Surrogate-model predictions

Calculations on Sc_Si-K_Si in α-quartz SiO₂ with surrogate HSE (remark: shallow levels aren't counted) yield a (-1/-2) CTL above the VBM of 2.71 eV.
Calculations on W_Al-P_Al in alpha-Al₂O₃ with estimated HSE yield an association energy (isolated defects minus complex) for neutral defects of 1.18 eV.
With surrogate HSE, we obtain for Te_Ge-Ga_Ge in α-Ge an association energy (isolated defects minus complex) for Fermi energy at mid-gap of 0.83 eV.
With estimated HSE, we obtain for Hf_Ga-Ca_Ga in wurtzite GaN an association energy (isolated defects minus complex) for Ca_Ga (q = 0) + Hf_Ga (q = +1) → (Ca_Ga-Hf_Ga) (q = +1) of 0.24 eV.
With ML-predicted HSE, we obtain for Ga_O-As_Zr in HfZrO₄ in Pc, #7 (alloy in an ordered configuration) an association energy (isolated defects minus complex) for As_Zr (q = -3) + Ga_O (q = -3) → (As_Zr-Ga_O) (q = -6) of 0.3 eV.
Calculations on P_Te-Ga_Te in zinc-blende ZnTe with surrogate HSE (remark: shallow levels aren't counted) yield a (-1/-2) CTL above the VBM of 0.87 eV.
Calculations on interstitial As (Asᵢ) diffusion in HfO₂ in P2₁/c, #14 (monoclinic, q = +5) with ML-predicted HSE yield a migration barrier of 2.83 eV.
With ML-predicted HSE, we obtain for Cuᵢ-V_Ge in rutile GeO₂ in P4₂/mnm, #136 an association energy (isolated defects minus complex) for V_Ge (q = -1) + Cuᵢ (q = +2) → (V_Ge-Cuᵢ) (q = +1) of 3.72 eV.